Estimates, from a fitted model

Actually the ML-estimated electrical resistivity of CeNRh3 is 29.8 μΩ·cm.